A fitted model's guesses for real and hypothetical materials (not calculations):

We ran ML-r²SCAN+rVV10 on SiC0.724 glass (1.587 g/cc) (remark: a learned potential made the glass) and found that its modulus of elasticity in tension is 69 GPa.

When the Ta3Sn/InGaAs2(001) metal-semiconductor junction is calculated with ML-r²SCAN with HSE06 band edges (remark: this method failed a lab check), the Schottky barrier height for electrons is -0.01 eV.